# Machine-learning estimates (not simulated directly)

With ML-HSE06, we obtain for Mn2VSe4 (space group C2/m) an estimated band gap of 0.00 eV.